{"formula": "Nb2Se3 on Ge(111)", "xc": "ML-r²SCAN", "specific interfacial energy [J m-2]": 0.75}
{"formula": "PdSi/4H-SiC(000-1) Schottky contact", "xc": "ML-r²SCAN", "specific interfacial energy [J m-2]": 1.63}
{"formula": "Ni3Si/AlGaAs2(110) Schottky contact", "xc": "ML-r²SCAN", "specific interfacial energy [J m-2]": 1.24}
{"formula": "YRh5/Si(111) Schottky contact", "xc": "ML-r²SCAN", "specific interfacial energy [J m-2]": -3.35}
{"formula": "Os/GaSb(110) Schottky contact", "xc": "ML-r²SCAN", "specific interfacial energy [J m-2]": 1.64}
{"formula": "ZrC/3C-SiC(110) Schottky contact", "xc": "ML-r²SCAN", "specific interfacial energy [J m-2]": 2.72}
{"formula": "Ag3Sb on Si(001), with segregated Pt", "xc": "ML-r²SCAN", "specific interfacial energy [J m-2]": 0.40}
{"formula": "ZrIr2/CdZnTe2(001) Schottky contact", "xc": "ML-r²SCAN", "specific interfacial energy [J m-2]": 0.89}